A fitted model's guesses for real and hypothetical materials

Q: What does an ML model of a learned potential give for a-SiScLaOxNy (Si:Sc:La = 53:28:19, O:N = 70:30)?
A: The density is 3.86 g cm⁻³.

Q: What does ML-r2SCAN+rVV10 give for InMoTe2Br (Pca21)?
A: The hole effective mass mp* is 1.35 m₀.

Q: What does an ML model of a dielectric-dependent hybrid+SOC give for the β-In0.25Ga1.75O3/β-Al0.25In0.5Ga1.25O3 heterojunction grown on β-Ga2O3(−201) (remark: this method failed a lab check)?
A: The VBO (β-In0.25Ga1.75O3 − β-Al0.25In0.5Ga1.25O3) is -0.24 eV.

Task: estimate the ML-r2SCAN result for a-Pb0.72Y0.14Li0.14O (remark: a learned potential made the glass).
Answer: static relative permittivity 18.3

Task: estimate the ML-RPBE result for Ni1 Pd1 Zn4(20-1) surface (No. 12).
Answer: nitrogen adsorption energy calculated with the RPBE functional 1.12 eV

Q: What does ML-HSE06 give for B2 Ba1 Ge2 O6 (No. 148)?
A: The high-frequency dielectric constant is 3.21.

Q: What does ML-r2SCAN give for Ag6 Li1 Si1 (No. 123)?
A: The predicted energy gap is 0.00 eV.

Task: estimate the ML-r2SCAN result for a dilute solid solution of aluminum in Zr (No. 194).
Answer: impurity solution energy relative to its pure element -0.83 eV